ML estimates (not first-principles results).

Calculations on C22H18Tc4O4 (P-421m) with ML-r²SCAN+rVV10 yield a formation energy of -0.14 eV/atom. With ML-DD-RSH-CAM, we obtain for Se_Mo in rhombohedral MoSeS (molybdenum sulfoselenide) (R3m) (remark: further charges may be stable) a transition level above valence band (0/-1) of 0.57 eV. Calculations on the (102) face of monoclinic ZrO2 (zirconium(IV) oxide) (P2_1/m) with ML-r²SCAN yield a surface energy of 1.24 J/m2. With ML-r²SCAN, we obtain for orthorhombic SrZnIn2 (Cmcm) a plasma frequency of 4.35 eV.